These calculated values have been blurred a little, so none is exact.

At the approximate r2SCAN+rVV10 level, the separation work for P2_1/m ZrSe3(001) on Fd-3m La2Zr2O7(110) is about 0.30 J/m^2.
Applied to the Cd(In)-Sn(In) associate in ZB indium phosphide, approximate r2SCAN gives the energy of the lowest-lying structure found with net charge 0 and pair distance 5.91 Å, referenced to the closest pair as 0.18 eV.
In the case of the N(O)-V(O) associate in zirconium silicate (ZrSiO4) (I4_1/amd, No. 141), the ε(-/3-) − E_v from approximate r2SCAN is 5.63 eV.
Property: conduction band offset (SiC2N4 relative to SnF4); system: Pn-3m SiC2N4(100) grown on I4/mmm SnF4(001); approximate r2SCAN+rVV10 with HSE06 band edges value: 3.16 eV.
If you need the separation work for Im-3m Ta(110) on Cmce CoGe2(201), approximate r2SCAN+rVV10 gives 4.0 J/m^2.
The entry for the Te-on-As substitutional defect at the interface of Al0.25Ga0.75As on (001)-oriented GaAs (at a coverage of 0.78 × 10¹⁴ atoms cm⁻²) records the approximate r2SCAN E_seg (relative to bulk GaAs) as about 0.0 eV.
With approximate r2SCAN+rVV10 with HSE06 band edges, the valence band offset (MoSi2N4 relative to GaGeTe) for GaGeTe on MoSi2N4 (remark: this method failed a lab check: barrier for holes) is about -0.72 eV.
This section concerns Si migration by the interstitial mechanism in GaAs (F-43m, zinc-blende, charge 0), whose 3D migration barrier in approximate HSE06 is 0.48 eV.
If you need the ε(+/-) − E_v for the Zr(Hf)-H(i) associate in hafnium oxide (HfO2) (Pca2_1, No. 29), approximate HSE06 gives about 4.2 eV.
The approximate r2SCAN+rVV10 prediction for the separation work of Fm-3m HoN(100) on P3_221 CaIr2P2(10-10) is 1.69 J/m^2.
The approximate HSE06 with spin–orbit coupling value of the change in n-type Schottky barrier height for sample 4 of the Si0.5Ge0.5/amorphous Ti0.33(Si,Ge)0.67 junction with Si replaced by As at site 3 of plane 2 (neighbour shell of 1 Ti, 3 Ge and 1 Si) is -0.25 eV.
